Values estimated by a neural network for known or invented materials (not first-principles results)

We ran ML-r²SCAN with hybrid band edges on amorphous Y0.6P0.4O1.9 on GaN (remark: a learned potential made the glass; this method failed a lab check) and found that its conduction band offset (CBO, Y₀.₆P₀.₄O₁.₉ relative to GaN) is 3.05 eV.
We ran ML-r²SCAN with hybrid band edges on amorphous Zr0.8Ga0.2O1.9 on monolayer MoTe2 (remark: a learned potential made the glass; this method failed a lab check) and found that its conduction band offset (CBO, Zr₀.₈Ga₀.₂O₁.₉ relative to MoTe₂) is 1.28 eV.
When amorphous Si₀.₉P₀.₁O₂.₀₅ in contact with 4H-SiC is calculated with ML-r²SCAN with hybrid band edges (remark: a learned potential made the glass; this method failed a lab check), the conduction band offset (CBO, Si₀.₉P₀.₁O₂.₀₅ relative to 4H-SiC) is 3.33 eV.
When amorphous Nb₀.₇Hf₀.₃O₂.₃₅ in contact with 1L-MoS₂ is calculated with ML-r²SCAN with hybrid band edges (remark: a learned potential made the glass; this method failed a lab check), the conduction band offset (CBO, Nb₀.₇Hf₀.₃O₂.₃₅ relative to MoS₂) is 0.71 eV.
We ran ML-r²SCAN with hybrid band edges on amorphous La₂Zr₂O₇ in contact with 4H-SiC (remark: a learned potential made the glass; this method failed a lab check) and found that its conduction band offset (CBO, La₂Zr₂O₇ relative to 4H-SiC) is 0.32 eV.
We ran ML-r²SCAN with hybrid band edges on amorphous Ho0.7Ge0.3O1.2N0.3 on GaN (remark: a learned potential made the glass; this method failed a lab check; 4f levels left out) and found that its conduction band offset (CBO, Ho₀.₇Ge₀.₃O₁.₂N₀.₃ relative to GaN) is 1.20 eV.
We ran ML-r²SCAN with hybrid band edges on amorphous Ba2Ta2O7 on InGaP2 (remark: a learned potential made the glass; this method failed a lab check) and found that its conduction band offset (CBO, Ba₂Ta₂O₇ relative to InGaP₂) is 1.85 eV.
We ran ML-r²SCAN with hybrid band edges on amorphous Y₀.₇Ga₀.₃O₁.₅ in contact with 1L-MoS₂ (remark: a learned potential made the glass; this method failed a lab check) and found that its conduction band offset (CBO, Y₀.₇Ga₀.₃O₁.₅ relative to MoS₂) is 2.85 eV.
We ran ML-r²SCAN with hybrid band edges on amorphous Ta₀.₈Sr₀.₂O₂.₂ in contact with 4H-SiC (remark: a learned potential made the glass; this method failed a lab check) and found that its conduction band offset (CBO, Ta₀.₈Sr₀.₂O₂.₂ relative to 4H-SiC) is 0.32 eV.
We ran ML-r²SCAN with hybrid band edges on amorphous La2Ca2O5 on GaN (remark: a learned potential made the glass; this method failed a lab check) and found that its conduction band offset (CBO, La₂Ca₂O₅ relative to GaN) is 1.41 eV.
When amorphous Ga₀.₉Sr₀.₁O₁.₄₅ in contact with 4H-SiC is calculated with ML-r²SCAN with hybrid band edges (remark: a learned potential made the glass; this method failed a lab check), the conduction band offset (CBO, Ga₀.₉Sr₀.₁O₁.₄₅ relative to 4H-SiC) is -0.89 eV.
We ran ML-r²SCAN with hybrid band edges on amorphous Al₂Si₂O₇ in contact with Si₃Ge (remark: a learned potential made the glass; this method failed a lab check) and found that its conduction band offset (CBO, Al₂Si₂O₇ relative to Si₃Ge) is 2.67 eV.
We ran ML-r²SCAN with hybrid band edges on amorphous Er₂Ge₂O₅ in contact with Si (remark: a learned potential made the glass; this method failed a lab check; 4f levels left out) and found that its conduction band offset (CBO, Er₂Ge₂O₅ relative to Si) is 1.11 eV.
When amorphous ErScO₃ in contact with Ge is calculated with ML-r²SCAN with hybrid band edges (remark: a learned potential made the glass; this method failed a lab check; 4f levels left out), the conduction band offset (CBO, ErScO₃ relative to Ge) is 2.72 eV.
When amorphous Be0.6Hf0.4O1.4 on 4H-SiC is calculated with ML-r²SCAN with hybrid band edges (remark: a learned potential made the glass; this method failed a lab check), the conduction band offset (CBO, Be₀.₆Hf₀.₄O₁.₄ relative to 4H-SiC) is 1.33 eV.
When amorphous Tb₀.₇Hf₀.₃ON₀.₄₃ in contact with GaN is calculated with ML-r²SCAN with hybrid band edges (remark: a learned potential made the glass; this method failed a lab check; 4f levels left out), the conduction band offset (CBO, Tb₀.₇Hf₀.₃O₁N₀.₄₃ relative to GaN) is 1.07 eV.
When amorphous Ta₂O₅ in contact with Si₃Ge is calculated with ML-r²SCAN with hybrid band edges (remark: a learned potential made the glass; this method failed a lab check), the conduction band offset (CBO, Ta₂O₅ relative to Si₃Ge) is 0.79 eV.
We ran ML-r²SCAN with hybrid band edges on amorphous Lu₀.₉B₀.₁O₁.₅ in contact with 1L-MoTe₂ (remark: a learned potential made the glass; this method failed a lab check) and found that its conduction band offset (CBO, Lu₀.₉B₀.₁O₁.₅ relative to MoTe₂) is 2.62 eV.
We ran ML-r²SCAN with hybrid band edges on amorphous Ta₀.₉Hf₀.₁O₂.₄₅ in contact with Ge₇Sn (remark: a learned potential made the glass; this method failed a lab check) and found that its conduction band offset (CBO, Ta₀.₉Hf₀.₁O₂.₄₅ relative to Ge₇Sn) is 2.03 eV.
We ran ML-r²SCAN with hybrid band edges on amorphous Hf₀.₉Ga₀.₁O₁.₉₅ in contact with 4H-SiC (remark: a learned potential made the glass; this method failed a lab check) and found that its conduction band offset (CBO, Hf₀.₉Ga₀.₁O₁.₉₅ relative to 4H-SiC) is 0.83 eV.
When amorphous Ga₀.₇V₀.₃O₁.₈ in contact with GaN is calculated with ML-r²SCAN with hybrid band edges (remark: a learned potential made the glass; this method failed a lab check), the conduction band offset (CBO, Ga₀.₇V₀.₃O₁.₈ relative to GaN) is 1.02 eV.
We ran ML-r²SCAN with hybrid band edges on amorphous Lu₂O₃ in contact with Si (remark: a learned potential made the glass; this method failed a lab check) and found that its conduction band offset (CBO, Lu₂O₃ relative to Si) is 1.61 eV.
When amorphous Al₀.₅Sc₀.₅O₁.₂₉N₀.₁₄ in contact with 1L-MoS₂ is calculated with ML-r²SCAN with hybrid band edges (remark: a learned potential made the glass; this method failed a lab check), the conduction band offset (CBO, Al₀.₅Sc₀.₅O₁.₂₉N₀.₁₄ relative to MoS₂) is 2.53 eV.
When amorphous Nb₀.₇Mg₀.₃O₂.₀₅ in contact with GaN is calculated with ML-r²SCAN with hybrid band edges (remark: a learned potential made the glass; this method failed a lab check), the conduction band offset (CBO, Nb₀.₇Mg₀.₃O₂.₀₅ relative to GaN) is 1.04 eV.